Estimated by a model fitted to DFT

Crystal & Space group & System & Theory & Result \\
\hline
beta-Ga2O3 & C2/m & complex of fluorine at an oxygen site and substitutional tellurium on the oxygen sublattice & estimated HSE06 & association energy for F_O(+1) + Te_O(0) → F_O–Te_O(+1) 0.3 eV \\
bixbyite In2O3 & Ia-3 & Fe at a site normally held by In in the first coordination shell of the Mn-on-In substitution & ML-predicted HSE06 & binding energy (positive if they attract) (Fe_In(0) + Mn_In(0) → Fe_In–Mn_In(0)) 0.09 eV \\
wurtzite GaN & - & Ca_Ga-Lu_Ga pair & ML-estimated HSE06 & Fermi-level-dependent binding energy at mid-gap -0.05 eV \\
4H-SiC & - & F on the C sublattice next to As at a site normally held by C & ML-HSE06 & binding energy with the Fermi level at the valence band's top -1.06 eV \\
crystalline InGaZnO4, with Ga and Zn ordered in rows & - & K on In's site next to a vacancy of Ga & ML-predicted HSE06 & binding energy when E_F lies at mid-gap 1.02 eV \\
wurtzite AlN & - & S on the N sublattice directly beside one Mo atom in place of a host Al atom & ML-estimated HSE06 & binding energy (positive if they attract) (Mo_Al(-2) + S_N(0) → Mo_Al–S_N(-2)) 1.87 eV \\
monoclinic HfO2 & - & W-on-Hf substitution with a single C interstitial as its nearest neighbour & ML-HSE06 & energy lowering upon pairing, W_Hf(+2) + C_i(+4) → W_Hf–C_i(+6) -1.64 eV \\
monoclinic ZrO2 & - & extra Mn atom between lattice sites adjacent to one Li atom in an interstitial position & surrogate HSE06 & energy gain upon Li_i(+1) + Mn_i(+1) → Li_i–Mn_i(+2) 0.03 eV \\
rhombohedral LaAlO3 & R-3c & Ca replacing an Al atom paired with substitutional F on the O sublattice & estimated HSE06 & energy gain upon Ca_Al(+1) + F_O(+1) → Ca_Al–F_O(+2) 0.32 eV \\
litharge-type SnO & - & In in place of one Sn atom beside B on the Sn site & ML-estimated HSE06 & binding energy with pair and constituents neutral 0.73 eV \\
diamond-cubic Ge & Fd-3m & one C atom in place of a host Ge atom adjacent to a single Mg atom replacing Ge & estimated HSE06 & binding energy (positive if they attract) (C_Ge(0) + Mg_Ge(-2) → C_Ge–Mg_Ge(-2)) 0.76 eV \\
alpha-Al2O3 & - & interstitial Cu next to interstitial Cu & ML-predicted HSE06 & reaction energy gain for Cu_i(+2) + Cu_i(+3) → Cu_i–Cu_i(+5) -1.57 eV \\
β-Si3N4 & - & As on Si's site next to Ta on Si's site & estimated HSE06 & complex binding energy with E_F at the conduction band's bottom -0.07 eV \\
bulk 2H-WSe2 & - & Cl on Se's site next to Na on W's site & ML-HSE06 & defect-pair binding energy for Cl_Se(+1) + Na_W(-3) → Cl_Se–Na_W(-2) 2.16 eV \\
quartz (SiO2) & P3221 & B_Si substitution paired with a Zn atom occupying a Si site & estimated HSE06 & binding energy (attraction positive) for B_Si(0) + Zn_Si(0) → B_Si–Zn_Si(0) 1.55 eV \\
C & Fd-3m & substitutional Ge on the C sublattice paired with a vacancy on the C site & ML-estimated HSE06 & energy gain upon Ge_C(0) + v_C(0) → Ge_C–v_C(0) 6.32 eV \\
cubic AlAs & - & F interstitial next to an interstitial Ni atom & estimated HSE06 & stabilization energy of the pair in F_i(-1) + Ni_i(+1) → F_i–Ni_i(0) 0.7 eV \\
cubic BN & - & arsenic on the nitrogen site paired with rhenium substituting for boron & estimated HSE06 & pair binding energy at total charge +2 0.46 eV \\
silicon & - & Bi on Si's site next to interstitial K & surrogate HSE06 & complex binding energy, Bi_Si(+1) + K_i(+1) → Bi_Si–K_i(+2) -0.32 eV \\
zinc-blende GaAs & - & complex of Cl in place of one As atom and Si replacing an As atom & ML-HSE06 & energy gain upon Cl_As(0) + Si_As(-1) → Cl_As–Si_As(-1) 0.17 eV \\
HfZrO4 & Pc & B on Hf's site next to Ta on Hf's site, an ordered alloy & estimated HSE06 & binding energy with pair and constituents neutral 4.01 eV \\
B1 MgO & - & P on the O sublattice next to the P-on-O substitution & ML-predicted HSE06 & complex binding energy for total charge +1 2.57 eV \\
bixbyite Y2O3 & - & nearest-neighbor pair of a Ni atom at an interstitial site and Be on the Y site & ML-predicted HSE06 & binding energy (positive if they attract) (Be_Y(-1) + Ni_i(0) → Be_Y–Ni_i(-1)) 1.08 eV \\
hexagonal La2O3 & - & Ga_O-O_i complex & surrogate HSE06 & binding energy (attraction positive) for Ga_O(+1) + O_i(-2) → Ga_O–O_i(-1) 1.75 eV \\
2H-MoS2 & P63/mmc & Sc on Mo's site next to Si on Mo's site & ML-estimated HSE06 & binding energy (positive if they attract) (Sc_Mo(-1) + Si_Mo(-1) → Sc_Mo–Si_Mo(-2)) 0.19 eV \\
fluorite CaF$_{2}$ & - & complex formed by Na on the Ca site and an interstitial vanadium atom & ML-estimated HSE06 & association energy for neutral pair from neutral constituents (energy released on pairing) 7.04 eV \\
hafnon, HfSiO4 & - & La atom occupying a Si site paired with substitutional Sb on the Si sublattice & ML-predicted HSE06 & binding energy of the neutral pair 4.38 eV \\
rutile SnO2 & - & single B atom replacing Sn with the Ta_Sn substitutional defect as its nearest neighbour & ML-estimated HSE06 & binding energy (positive if they attract) (between neutral defects) 2.64 eV \\